# Predictions of a model fitted to DFT for known or invented materials (not simulated directly)

ML-r2SCAN run on Ca2MgAl6FeCu8 in P4mm finished: formation energy per atom = -0.2 eV atom⁻¹
ML-r2SCAN+D3 run on Ge6Si19S75 glass (remark: a learned potential made the glass) finished: E_form = -0.4 eV atom⁻¹
ML-r2SCAN+rVV10 run on tetragonal ordered Cd0.25Mg0.75Te in I-42m, neutral tellurium-site vacancy (V_{Te}), at the Te-rich extreme finished: formation energy = 3.4 eV
ML-r2SCAN run on film of MoRu on Al2O3, with 7 interfacial O atoms per nm² (remark: a learned potential made the glass) finished: unrelaxed work of separation = 1.9 J/m2
ML-r2SCAN run on trigonal Y2Ni2B2CMn in P3m1 finished: modulus of rigidity = 76 GPa
ML-r2SCAN run on YC2/diamond (111) stack finished: specific interface energy γi = 2.9 J/m2
ML-r2SCAN+rVV10 with HSE06 band edges run on KTaO3 (110) with an AlGaAs2 (100) [zincblende (110)] overlayer finished: VBO (film − the substrate) = 3.6 eV
ML-r2SCAN+rVV10 run on Rh8Zr3S13 in P-1 finished: formation energy per atom = -1.0 eV atom⁻¹
ML-r2SCAN run on orthorhombic Y6In2Fe5Pd3Pt in Cmmm finished: formation energy per atom = -0.5 eV atom⁻¹
ML-r2SCAN with HSE06 band edges run on orthorhombic potassium niobium oxide KNb3O8 in Cmcm, oxygen-site vacancy (V_{O}), defect formation energy minimized over growth conditions (remark: further charges may be stable) finished: formation energy (EF = Eg/2) = -0.7 eV
ML-r2SCAN run on Ag2CdGeS4 in Pmn21, neutral S vacancy, S-rich finished: formation energy = 1.9 eV
ML-r2SCAN+rVV10 with HSE06 band edges run on R-3m PdCoO2(01-15) on P-3m1 La2O2S(0001) (remark: this method failed a lab check) finished: Schottky barrier height for electrons = 2.1 eV
ML-r2SCAN run on Si0.4Al0.36Sr0.24O0.962N0.412 glass (remark: a learned potential made the glass) finished: E_form = -2.5 eV atom⁻¹
ML-r2SCAN with HSE06 band edges run on BaSi(PO4)2 in C2/m, Nb on Si's site, in the growth that favours it most (remark: further charges may be stable) finished: formation energy (EF = Eg/2) = 1.6 eV
ML-r2SCAN+rVV10 with HSE06 band edges run on C2/c BeP2(110) on C2/c BiVO4(010) finished: VBO (film − the substrate) = 2.2 eV
ML-r2SCAN run on hexagonal Fe in P6_3/mmc, dilute-limit V incorporation finished: solution energy referenced to the solute's elemental chemical potential = -0.4 eV
ML-r2SCAN run on Nb3Ga/ZnO (0001) stack finished: specific interface energy γi = -1.5 J/m2
ML-r2SCAN run on orthorhombic molybdenum iron phosphide MoFeP in Pnma, (101) surface finished: r2SCAN-calculated adsorption energy E_ads for NH3 = -1.3 eV
ML-r2SCAN run on orthorhombic beryllium lead oxide Be2PbO4 in Imma, (001) surface, from the bulk band edges finished: valence band maximum below the vacuum level = 6.9 eV
ML-r2SCAN+U and HSE06 run on rhombohedral lithium silver tantalum oxide LiAg3Ta4O12 in R3 finished: static dielectric constant = 77
ML-r2SCAN+U and HSE06 run on monoclinic lanthanum yttrium titanium oxide LaY3Ti4O12 in Pm finished: optical dielectric constant = 4.9
ML-r2SCAN+U run on Ce3Sc2Be3Cr8O31 in Cm finished: effective mass of electrons = 15 mₑ
ML-r2SCAN+rVV10, quasi-harmonic to first order run on tetragonal Na2MnGe2Se6 in I4/mcm finished: mean linear thermal expansion coefficient at 300 K from r2SCAN = 24 10⁻⁶/K
an ML model of an optimally tuned hybrid with spin-orbit coupling run on Ba4GeP4 in P-43n finished: predicted bandgap = 1.7 eV
ML-r2SCAN run on rhombohedral Sc8CO3N3 in R-3m, neutral oxygen-site vacancy (V_{O}), at the O-rich extreme finished: formation energy = 6.5 eV
ML-r2SCAN run on Cu2Sb on c-BN(110) finished: specific interface energy γi = 3.6 J/m2
ML-r2SCAN run on tetragonal In in I4/mmm, dilute-limit Pd incorporation finished: solution energy referenced to the solute's elemental chemical potential = -0.5 eV
an ML model of a dielectric-dependent hybrid with spin–orbit coupling run on La0.5Bi0.5Al0.75Sc0.25O3/AgTaO3 interface on a (001) CaSnO3 substrate (remark: this method failed a lab check) finished: VBO (first layer − the second layer) = -0.4 eV
ML-r2SCAN run on orthorhombic copper gallium silicide CuGaSi2 in Cmmm, (150) surface finished: work function Φ = 4.6 eV
ML-HSE06 with spin–orbit coupling run on In0.1875Al0.8125As0.4375Sb0.5625/AlSb interface on a (110) MgS0.625Te0.375 substrate (remark: this method failed a lab check) finished: CBO (second layer − the first layer) = -0.1 eV
ML-r2SCAN run on monoclinic Ta2V4B3Zn3 in C2/c finished: ωp = 2.2 eV
ML-r2SCAN with HSE06's shift run on (TiO2)0.857(Y2O3)0.103(Nb2O5)0.04 glass (remark: a learned potential made the glass; this method failed a lab check) finished: predicted optical gap E_opt from Tauc extrapolation = 4.1 eV